Within ML-r2SCAN meta-GGA, SrYAlSe4 (P21/m) is found to have a G-modulus of 21.1 GPa.
NbNi5Ag2 (I4/mmm) was studied in ML-r2SCAN meta-GGA, where its G-modulus equals 69 GPa.